## AlCuGeS4 in I-4
ML-HSE06 results
volume per atom: 20.6 Å3/atom

## Tl3Bi2SbSe6 in C2/m
ML-r2SCAN+rVV10 shifted to the HSE06 gap results
estimated E_onset − Eg: 0.510 eV

## KPO3 in Pnma
ML-r2SCAN + spin-orbit coupling results
spin-splitting parameter α of the valence band: 0.0000 eV Å

## Al2Au7Ca2 in C2/m
ML-r2SCAN results
spectral reflectance R(λ) at 450 nm: 58.7 %

## amorphous 24.2In2O3-39.8ZnO-21.1SnO2-14.9GeO2 (mol%)
ML-r2SCAN+rVV10 results
remark: a learned potential made the glass
average number of nearest neighbors per cation: 5.14

## P4132 Ta3Al2C(110) on P3221 SiO2(10-10)
ML-r2SCAN+rVV10 results
closest atomic contact across the interface: 1.83 Å

## Rb2HgRh4S8 in P-1
ML-r2SCAN+rVV10 shifted to the HSE06 gap results
optical absorption edge at 1 μm⁻¹ (direct transitions only): 2.07 eV

## Au2Sr3 in R-3
ML-r2SCAN results
electronic density of states at the Fermi level N(EF): 0.581 per eV per atom

## MoNb2TiN5 in Cm
ML-r2SCAN results
ε2^inter(3 eV): 10.5

## Zn3Y4Si in Pmm2
ML-r2SCAN results
ε2^inter(1.5 eV): 18.0

## Ca2Sr2P2O in I4/mmm, 300 K
ML-r2SCAN results
lattice thermal conductivity along the c axis: 3.38 W/m·K

## MgErAsO in P4/nmm
ML-r2SCAN results
electronic polarizability volume: 11.6 Å³ per formula unit

## NiSn(LaO3)2 in R-3
ML-HSE06 results
optical refractive index: 2.10

## AlInCdSe4 in I-4
ML-r2SCAN+rVV10 results
Young modulus: 47.3 GPa

## UCa3S6 in R-3
ML-r2SCAN results
m* (hole polaron): 4.7 m_e

## Pt3PdSe8 in C2/m
ML-r2SCAN+rVV10 results
lowest volume plasmon energy Ep: 21.2 eV

## Ag2SeO3 in P2_1/c
ML-r2SCAN shifted to the HSE06 gap results
optical absorption coefficient for vertical transitions at a wavelength of 589 nm: 0.0 per μm

## AuPt3Al2Si4 in P-4m2
ML-r2SCAN results
ε2^inter(1.25 eV): 18.0

## Cd12Au7Ca2 in P-6
ML-r2SCAN results
atomization energy per atom: 2.33 eV atom⁻¹

## NdTl4SbCl12 in P4/mmm
ML-HSE06 results
remark: 4f levels left out
estimated band gap in the presence of spin-orbit coupling: 1.94 eV

## GaBa3O4F in I4/mcm
ML-r2SCAN results
electron density-of-states effective mass: 0.64 m_e

## Bi4Ba8SeO17 in Pbam
ML-r2SCAN results
hole mass parallel to the c-axis: 2.50 m_e

## Ag2Cu2In in P4/mbm
ML-r2SCAN results
Pugh's ratio B/G: 3.28

## AgGeTa in I4mm
ML-r2SCAN results
rms Fermi velocity ⟨v_F²⟩^(1/2): 5.11 ×10⁵ m/s